Surrogate-model predictions

{"compound": "zinc-blende InP", "space_group": "F-43m", "system": "B at a site normally held by In as a nearest neighbour of a vacant In site", "method": "ML-HSE06", "binding energy for B_In(0) + v_In(-1) → B_In–v_In(-1) [eV]": 0.2}
{"compound": "silicon", "system": "one Lu atom in place of a host Si atom and an extra Cu atom between lattice sites on neighbouring sites", "method": "ML-estimated HSE06", "remark": "shallow levels aren't counted", "ε(+2/+1) − E_V [eV]": 0.07}
{"compound": "zinc-blende ZnS", "system": "Si_Zn-V_S pair", "method": "ML-estimated HSE06", "pair binding energy (Si_Zn(0) + v_S(-1) → Si_Zn–v_S(-1)) [eV]": 1.46}
{"compound": "β-Ga2O3", "system": "single K interstitial as a nearest neighbour of substitutional F on the O site", "method": "ML-predicted HSE06", "binding energy with the Fermi level at the conduction band's bottom [eV]": -0.36}
{"compound": "4H-SiC", "system": "Ge substituting for C in the first coordination shell of one F atom in place of a host C atom", "method": "estimated HSE06", "neutral binding energy [eV]": 1.12}
{"compound": "Hf0.5Zr0.5O2 in hafnia's polar orthorhombic form, with Hf and Zr in alternate (001) planes", "system": "La on Hf's site next to P on O's site", "method": "ML-estimated HSE06", "fixed-charge binding energy for La_Hf(-1) + P_O(+7) → La_Hf–P_O(+6) [eV]": 1.65}
{"compound": "wurtzite GaN", "space_group": "P63mc", "system": "extra, interstitial O atom beside a Ga vacancy", "method": "ML-HSE06", "remark": "shallow levels aren't counted", "position of the +1/0 level above the VBM [eV]": 1.02}
{"compound": "Cu2O", "space_group": "Pn-3m", "system": "F atom occupying an O site next to a Li_i interstitial", "method": "ML-HSE06", "binding energy (positive if they attract) (F_O(+1) + Li_i(+1) → F_O–Li_i(+2)) [eV]": -0.48}
{"compound": "Si3N4", "space_group": "P63/m", "system": "Pd migration by the interstitial mechanism, β-phase, charge +1", "method": "ML-estimated HSE06", "diffusion barrier [eV]": 0.29}
{"compound": "wurtzite ZnO", "space_group": "P63mc", "system": "substitutional Ga on the O sublattice next to a Sb_Zn substitution", "method": "surrogate HSE06", "binding energy of the neutral pair [eV]": 3.11}
{"compound": "ZrO2", "space_group": "P42/nmc", "system": "Sn_i [+4], tetragonal", "method": "ML-estimated r2SCAN", "migration barrier [eV]": 2.66}
{"compound": "α-Al2O3", "space_group": "R-3c", "system": "Zr at a site normally held by Al directly beside the Fe_Al substitutional defect", "method": "ML-estimated HSE06", "remark": "shallow levels aren't counted", "transition level above valence band (+1/0) [eV]": 3.43}
{"compound": "diamond", "system": "K on the C sublattice in the first coordination shell of substitutional Zn on the C site", "method": "ML-HSE06", "remark": "shallow levels aren't counted", "transition level for -1/-2 relative to the VBM [eV]": 3.2}
{"compound": "ferroelectric orthorhombic HfO2", "system": "single Sc atom replacing Hf as a nearest neighbour of one Si atom in place of a host Hf atom", "method": "estimated HSE06", "neutral binding energy [eV]": 0.62}
{"compound": "rutile GeO2", "system": "one Li atom in place of a host Ge atom and one Cu atom in place of a host Ge atom on neighbouring sites", "method": "ML-predicted HSE06", "binding energy evaluated at mid-gap [eV]": -0.03}
{"compound": "rhombohedral LaAlO3", "space_group": "R-3c", "system": "C on the La site paired with a Ca atom occupying a La site", "method": "estimated HSE06", "remark": "shallow levels aren't counted", "energy of the -5/-6 transition above the valence band top [eV]": 5.19}
{"compound": "bulk 2H-WS2", "system": "interstitial Li atoms in the +1 charge state", "method": "ML-predicted r2SCAN", "activation energy for migration [eV]": 0.63}
{"compound": "hexagonal BN", "system": "substitutional P on the N site with a single K atom replacing B as its nearest neighbour", "method": "ML-predicted HSE06", "remark": "shallow levels aren't counted", "energy of the 0/-1 transition below the conduction band bottom [eV]": 2.58}
{"compound": "wurtzite AlN", "system": "Be on Al's site next to interstitial N", "method": "ML-estimated HSE06", "energy lowering upon pairing, Be_Al(0) + N_i(+2) → Be_Al–N_i(+2) [eV]": 2.51}
{"compound": "bulk 2H-MoS2", "system": "nearest-neighbor pair of nitrogen replacing a sulfur atom and a beryllium atom occupying a molybdenum site", "method": "ML-predicted HSE06", "remark": "shallow levels aren't counted", "transition level above valence band (-1/-2) [eV]": 0.86}
{"compound": "HfSiO4", "space_group": "I41/amd", "system": "F_O-N_i pair", "method": "ML-HSE06", "defect-pair binding energy for F_O(+1) + N_i(-2) → F_O–N_i(-1) [eV]": 2.31}
{"compound": "c-In2O3", "system": "In on O's site next to Ti on In's site", "method": "ML-HSE06", "remark": "shallow levels aren't counted", "position of the +2/+1 level above the VBM [eV]": 1.8}
{"compound": "AlAs", "space_group": "F-43m", "system": "C(As) diffusing via V(As) in charge state -2, zinc-blende", "method": "surrogate r2SCAN", "long-range migration barrier [eV]": 2.72}
{"compound": "crystalline InGaZnO4, with Ga and Zn ordered in rows", "system": "Br on O's site next to a vacancy of Ga", "method": "ML-HSE06", "remark": "shallow levels aren't counted", "energy of the 0/-2 transition above the valence band top [eV]": 1.98}